# Values estimated by a neural network for known or invented materials (not calculations)

Crystal & Space group & Method & k-linear spin-splitting coefficient of the valence band [eV Å] \\
\hline
C$_7$H$_4$ONBr & P2$_1$ & ML-r2SCAN + spin-orbit coupling & 0.0881 \\
GaS$_2$ & P$\bar{1}$ & ML-r2SCAN + spin-orbit coupling & 0.0000 \\
thallium magnesium fluoride (TlMgF$_3$) & Pnma & ML-r2SCAN + spin-orbit coupling & 0.0000 \\
Sc2OsSi & F-43m & ML-r2SCAN + spin-orbit coupling & 0.1175 \\